Estimates, from a fitted model

For each compound: ML-estimated θ_D [kelvin]; ML-estimated shear modulus [GPa]; ML-estimated Young's modulus [GPa]
Mg₃Sb₁.₄₉₂₅Bi₀.₃₉₈As₀.₀₉₉₅Te₀.₀₁: 214, 15, 40
NiS₀.₉₈Se₁.₀₂: 344, 49, 120
tetragonal Ti₂Li₂Sb₂S (I4/mmm): 257, 31, 79
FeGeSi: 542, 100, 240
NdRuO4: 441, 68, 180
TaAs₁₂: 278, 36, 90
NiHoSi: 340, 65, 170
cubic TePdAs (P2₁3): 237, 38, 110
NbCrS5: 308, 29, 71
FeAl₄: 529, 68, 170
DyBOs: 290, 68, 170
Hf₂.₆₄Sn₀.₃₆Ni₂: 285, 66, 180
Co0.82Pd0.18: 415, 78, 210
Sn₂Sr₂Sb₂OF₂: 204, 23, 57
Cu₀.₂Zn₀.₈Cr₂S₄: 366, 40, 100
Ti₂HoS: 327, 54, 140
Mo₂LaSb₂: 254, 43, 110
hexagonal Cr₃Cs₂As₃ (P6̄m2): 184, 16, 42
Ru₆Ta₆C: 337, 120, 310
SnFe₂Mg: 354, 51, 130
Pt₂RhLu₂: 231, 56, 150
Mg4As6Au7: 190, 25, 69
YbZn₁.₈Cd₀.₂Sb₂: 200, 22, 57
V₂Zr₁₀Li₈O₂₉: 560, 67, 170